## cubic AuGaSrY (space group F-43m, No. 216)
ML-r²SCAN results
wavelength of the dip in reflectivity: 622 nm

## orthorhombic Cu<sub>15</sub>GeRh<sub>5</sub>Sc<sub>6</sub>Sn<sub>21</sub> (space group Cmmm, No. 65)
ML-r²SCAN results
wavelength of the dip in reflectivity: 479 nm

## cubic CNi<sub>2</sub>Zr<sub>4</sub> (space group Fd-3m, No. 227)
ML-r²SCAN results
wavelength of the dip in reflectivity: 523 nm

## trigonal Ag<sub>8</sub>F<sub>2</sub>S<sub>3</sub>Se (space group P-3, No. 147)
ML-r²SCAN results
wavelength of the dip in reflectivity: 518 nm

## La7Sn (space group R-3c)
ML-r²SCAN results
wavelength of the dip in reflectivity: 559 nm

## trigonal Al<sub>2</sub>La<sub>3</sub>Si<sub>4</sub>Zn<sub>2</sub> (space group P-3, No. 147)
ML-r²SCAN results
wavelength of the dip in reflectivity: 504 nm

## tetragonal Bi<sub>3</sub>FeMn<sub>2</sub> (space group P4/mmm, No. 123)
ML-r²SCAN results
wavelength of the dip in reflectivity: 479 nm

## Pt3CTe (space group R-3)
ML-r²SCAN results
wavelength of the dip in reflectivity: 545 nm

## tetragonal NiSi<sub>2</sub>YZn (space group I-4m2, No. 119)
ML-r²SCAN results
wavelength of the dip in reflectivity: 534 nm

## orthorhombic CaGaPdY (space group Amm2, No. 38)
ML-r²SCAN results
wavelength of the dip in reflectivity: 430 nm

## hexagonal Ga<sub>2</sub>Pt<sub>3</sub>Sr (space group P6/mmm, No. 191)
ML-r²SCAN results
wavelength of the dip in reflectivity: 527 nm

## orthorhombic Ca<sub>2</sub>Cu<sub>2</sub>NiP<sub>4</sub>Zn<sub>2</sub> (space group Immm, No. 71)
ML-r²SCAN results
wavelength of the dip in reflectivity: 598 nm

## tetragonal In<sub>5</sub>RhZr (space group P4/mmm, No. 123)
ML-r²SCAN results
wavelength of the dip in reflectivity: 526 nm

## tetragonal Mn<sub>3</sub>SbTa<sub>21</sub>W<sub>7</sub> (space group P42<sub>1</sub>2, No. 90)
ML-r²SCAN results
wavelength of the dip in reflectivity: 476 nm

## orthorhombic Ca<sub>2</sub>In<sub>4</sub>Si<sub>2</sub>Te<sub>3</sub> (space group Cmmm, No. 65)
ML-r²SCAN results
wavelength of the dip in reflectivity: 518 nm

## ZrTiIrZn (space group F-43m)
ML-r²SCAN results
wavelength of the dip in reflectivity: 498 nm

## Ta3Nb3Mo5Au (space group Immm)
ML-r²SCAN results
wavelength of the dip in reflectivity: 422 nm

## cubic AuCo<sub>4</sub>Sc (space group F-43m, No. 216)
ML-r²SCAN results
wavelength of the dip in reflectivity: 469 nm

## cubic AlFeRuTi (space group F-43m, No. 216)
ML-r²SCAN results
wavelength of the dip in reflectivity: 471 nm

## rhombohedral Au<sub>7</sub>Rh<sub>2</sub>Y<sub>3</sub> (space group R-3m, No. 166)
ML-r²SCAN results
wavelength of the dip in reflectivity: 548 nm

## cubic Hf<sub>6</sub>Sc<sub>12</sub>Te (space group Im-3, No. 204)
ML-r²SCAN results
wavelength of the dip in reflectivity: 562 nm

## orthorhombic Hf<sub>12</sub>SnZn<sub>3</sub> (space group Pmmm, No. 47)
ML-r²SCAN results
wavelength of the dip in reflectivity: 470 nm

## orthorhombic Au<sub>3</sub>Ca<sub>2</sub>In<sub>4</sub>Pd<sub>2</sub> (space group Cmmm, No. 65)
ML-r²SCAN results
wavelength of the dip in reflectivity: 452 nm

## tetragonal P<sub>3</sub>Y<sub>2</sub>Zn<sub>4</sub> (space group I-4m2, No. 119)
ML-r²SCAN results
wavelength of the dip in reflectivity: 527 nm